Machine-learning estimates, not calculations

With ML-estimated HSE06, we obtain for the Al_Hf-Na_i pair in HfSiO4 (space group I41/amd) a fixed-charge binding energy for Al_Hf(-1) + Na_i(-1) → Al_Hf–Na_i(-2) of 0.11 eV.
With ML-estimated HSE06, we obtain for Ni at an interstitial site immediately neighbouring substitutional Ni on the Hf site in polar orthorhombic HfO2 a defect-pair binding energy for Ni_Hf(0) + Ni_i(+3) → Ni_Hf–Ni_i(+3) of 1.19 eV.
With surrogate HSE06, we obtain for the V_N defect directly beside the Ta_Al substitutional defect in wurtzite AlN (space group P63mc) a binding energy for Ta_Al(+2) + v_N(+1) → Ta_Al–v_N(+3) of -0.92 eV.
Calculations on a nearest-neighbor pair of Te in place of one C atom and a S atom occupying a C site in 4H-SiC with ML-estimated HSE06 yield a binding energy (positive if they attract) (S_C(0) + Te_C(0) → S_C–Te_C(0)) of 0.2 eV.
With estimated HSE06, we obtain for the first-neighbour pair formed by a single Se atom replacing O and the In_Ga substitutional defect in β-Ga2O3 a binding energy (positive if they attract) (Fermi level at the conduction band's bottom) of -0.1 eV.
Calculations on a complex of C replacing a P atom and substitutional Sr on the Ga sublattice in zinc-blende GaP with ML-estimated HSE06 yield a binding energy for E_F pinned at the valence band's top of 0.93 eV.
Calculations on a nearest-neighbor pair of N on the O site and a Cd_Al substitution in α-Al2O3 with ML-HSE06 yield a defect-pair binding energy for Cd_Al(0) + N_O(+3) → Cd_Al–N_O(+3) of 2.06 eV.
Calculations on a complex of substitutional Y on the Ti sublattice and a C interstitial in rutile TiO2 with surrogate HSE06 yield a neutral-state association energy of 2.6 eV.
Calculations on As on the In sublattice and a single Ga atom replacing P on neighbouring sites in zinc-blende InP (space group F-43m) with estimated HSE06 yield a binding energy (positive if they attract) (As_In(+1) + Ga_P(-1) → As_In–Ga_P(0)) of 1.79 eV.
Calculations on a complex of an extra Li atom between lattice sites and an extra C atom between lattice sites at nearest-neighbour separation in monoclinic ZrO2 (space group P21/c) with ML-predicted HSE06 yield a complex binding energy for total charge +1 of 0.37 eV.
With ML-estimated HSE06, we obtain for Ca on B's site next to Sc on B's site in bulk hexagonal BN a complex binding energy for total charge +1 of 1.4 eV.
With surrogate HSE06, we obtain for silver replacing an indium atom next to iron on the indium site in crystalline InGaZnO4, with Ga and Zn ordered in rows a pair binding energy (Ag_In(+1) + Fe_In(0) → Ag_In–Fe_In(+1)) of 0.38 eV.